Predictions of a model fitted to DFT for materials that may not exist:

Q: What does ML-HSE06 hybrid DFT give for Mn3ZrS3 (space group R-3)?
A: The predicted energy gap is 0.00 eV.

Q: What does ML-r2SCAN with hybrid band edges give for a 4H-SiC channel with an amorphous Y₀.₆Ca₀.₄O₁.₃ dielectric (remark: a learned potential made the glass; this method failed a lab check)?
A: The conduction band step from 4H-SiC to Y₀.₆Ca₀.₄O₁.₃ is -0.31 eV.